Ho3Pd6Ga2 intermetallic (Im-3m) / ML-DFT (r2SCAN) / reflectivity at 650 nm: 61.5 %
Ni6Mn5Al (Cmmm) / ML-DFT (r2SCAN) / reflectivity at 650 nm: 50.9 %